Machine-learning estimates, not calculations

{"compound": "cuprite Cu2O", "system": "Ba replacing a Cu atom paired with a Zr_Cu substitution", "method": "estimated HSE06", "remark": "shallow levels aren't counted", "ε(+1/0) above the valence band maximum [eV]": 1.49}
{"compound": "monoclinic HfO2", "space_group": "P21/c", "system": "nearest-neighbour configuration of Zr occupying one Hf site and one Mo atom in place of a host Hf atom", "method": "surrogate HSE06", "remark": "shallow levels aren't counted", "+2/+1 charge-state transition energy above the VBM [eV]": 2.57}
{"compound": "wurtzite GaN", "space_group": "P63mc", "system": "Sr in place of one Ga atom paired with an extra, interstitial Cl atom", "method": "estimated HSE06", "remark": "shallow levels aren't counted", "ε(0/-1) above the valence band maximum [eV]": 2.8}
{"compound": "diamond cubic Si", "system": "complex of Zn substituting for Si and a Mn interstitial", "method": "estimated HSE06", "remark": "shallow levels aren't counted", "thermodynamic charge transition level (0/-1) from the valence band [eV]": 1.13}
{"compound": "sphalerite ZnSe", "system": "antimony replacing a zinc atom beside sodium in place of one zinc atom", "method": "ML-predicted HSE06", "remark": "shallow levels aren't counted", "(0/-1) level measured from the valence band maximum [eV]": 2.27}
{"compound": "α-Al2O3", "system": "Nb_Al-Cu_i complex", "method": "ML-estimated HSE06", "remark": "shallow levels aren't counted", "location of ε(+1/0) above the valence band edge [eV]": 6.34}
{"compound": "4H-SiC", "system": "Si vacancy paired with Cr at a site normally held by Si at nearest-neighbour distance", "method": "ML-HSE06", "remark": "shallow levels aren't counted", "energy of the -2/-3 transition above the valence band top [eV]": 2.69}
{"compound": "bixbyite In2O3", "system": "N in place of one O atom beside Ca replacing an In atom", "method": "ML-HSE06", "remark": "shallow levels aren't counted", "energy of the +3/+2 transition above the valence band top [eV]": 1.23}
{"compound": "bulk 2H-WS2", "system": "Cd_W-V_S pair", "method": "estimated HSE06", "remark": "shallow levels aren't counted", "0/-1 thermodynamic level (from VBM) [eV]": 0.56}
{"compound": "alpha-quartz silicon dioxide", "system": "vanadium interstitial neighboring a sodium interstitial", "method": "surrogate HSE06", "remark": "shallow levels aren't counted", "transition level above valence band (+2/+1) [eV]": 4.18}
{"compound": "zircon-type HfSiO4", "system": "Hf interstitial beside I on the O site", "method": "ML-predicted HSE06", "remark": "shallow levels aren't counted", "ε(-2/-3) referenced to the valence band edge [eV]": 6.79}
{"compound": "monoclinic ZrO2", "system": "one Ga atom in place of a host Zr atom adjacent to Li at a site normally held by Zr", "method": "ML-predicted HSE06", "remark": "shallow levels aren't counted", "location of ε(-2/-4) above the valence band edge [eV]": 2.16}
{"compound": "HfZrO4", "space_group": "Pc", "system": "substitutional Si on the Zr sublattice beside a Ga_Hf substitution, an ordered alloy", "method": "estimated HSE06", "remark": "shallow levels aren't counted", "ε(-1/-3) − E_V [eV]": 5.19}
{"compound": "cubic GaAs", "system": "H at an interstitial site and the Cu_i defect on neighbouring sites", "method": "ML-predicted HSE06", "remark": "shallow levels aren't counted", "+2/0 level relative to the VBM [eV]": 0.37}
{"compound": "wurtzite AlN", "system": "Ga_N-Zr_Al complex", "method": "ML-HSE06", "remark": "shallow levels aren't counted", "thermodynamic charge transition level (-1/-2) from the valence band [eV]": 5.58}
{"compound": "bulk 2H-MoS2", "system": "C on Mo's site next to Cl on S's site", "method": "ML-HSE06", "remark": "shallow levels aren't counted", "(0/-1) level measured from the valence band maximum [eV]": 0.61}
{"compound": "cubic BAs", "system": "Br on As's site next to interstitial N", "method": "estimated HSE06", "remark": "shallow levels aren't counted", "thermodynamic charge transition level (+1/0) from the valence band [eV]": 1.44}
{"compound": "InGaZnO4", "space_group": "P2/m", "system": "Re on the In sublattice next to Li on the Zn sublattice, an ordered alloy", "method": "ML-HSE06", "remark": "shallow levels aren't counted", "thermodynamic charge transition level (+3/+2) from the valence band [eV]": 1.39}
{"compound": "β-Ga2O3", "space_group": "C2/m", "system": "substitutional As on the O sublattice next to a Fe interstitial", "method": "surrogate HSE06", "remark": "shallow levels aren't counted", "location of ε(+2/+1) above the valence band edge [eV]": 1.82}
{"compound": "wurtzite ZnO", "system": "Si_Zn-Cr_i pair", "method": "ML-HSE06", "remark": "shallow levels aren't counted", "transition level above valence band (+5/+4) [eV]": 0.06}
{"compound": "bixbyite Sc2O3", "system": "K on Sc's site next to Si on Sc's site", "method": "ML-HSE06", "remark": "shallow levels aren't counted", "+2/+1 charge-state transition energy above the VBM [eV]": 0.42}
{"compound": "α-quartz GeO2", "system": "La-on-Ge substitution and one Zn atom in place of a host Ge atom on neighbouring sites", "method": "estimated HSE06", "remark": "shallow levels aren't counted", "location of ε(0/-1) above the valence band edge [eV]": 2.29}
{"compound": "Si2N2O", "space_group": "Cmc21", "system": "F substituting for O paired with an O_N substitution", "method": "ML-estimated HSE06", "remark": "shallow levels aren't counted", "transition level above valence band (+2/0) [eV]": 2.69}
{"compound": "diamond-cubic Ge", "system": "Be interstitial next to an extra, interstitial O atom", "method": "ML-HSE06", "remark": "shallow levels aren't counted", "transition level above valence band (+2/0) [eV]": 0.34}
{"compound": "zinc-blende GaSb", "space_group": "F-43m", "system": "N on the Sb site beside B substituting for Ga", "method": "ML-predicted HSE06", "remark": "shallow levels aren't counted", "ε(0/-2) above the valence band maximum [eV]": 0.53}
{"compound": "rhombohedral LaAlO3", "space_group": "R-3c", "system": "Zn substituting for La beside Ti in place of one Al atom", "method": "surrogate HSE06", "remark": "shallow levels aren't counted", "ε(+2/+1) − E_V [eV]": 0.25}
{"compound": "rock-salt MgO", "system": "P_Mg substitutional defect next to the C-on-Mg substitution", "method": "ML-estimated HSE06", "remark": "shallow levels aren't counted", "0/-1 thermodynamic level (from VBM) [eV]": 4.87}